Estimates, from a fitted model

# ML-estimated atomic volume Ω [Å³]; ML-estimated Debye θ [K]; ML-estimated melting point [kelvin]
Li6H6O2Cr2S is 10.1 493 910
ScPb3 is 27 126 950
C2/c LiH2IO5 is 10.2 375 650
Tl$_2$SBr$_6$ is 31 121 630
cubic Fe$_2$Yb (Fd$\bar{3}$m, #227) is 16.1 274 1400
Cs2KScI6 is 46 113 920
Cmc21 CdH4SO6 is 10.2 320 690
TlH$_4$NF$_4$ is 11.9 185 400
monoclinic SmGd$_{15}$O$_{24}$ (C2, #5) is 15.7 374 2400
Gd$_2$Te$_3$WO$_{12}$ is 14.1 300 1300
Tm2CuW2S2O14 is 12.6 338 1200
Ni$_3$Mo$_2$O$_9$ is 11.2 462 1600
Li2CoNiC6N6 is 14.8 360 790
CuPbPGe$_{3.6}$Si$_{0.4}$ is 21 242 720
Eu$_3$Ho$_6$Be$_2$Pd$_3$O$_{17}$ is 12.5 383 2000
Ti$_7$Cu$_3$Pd$_2$O$_2$ is 13.6 362 1600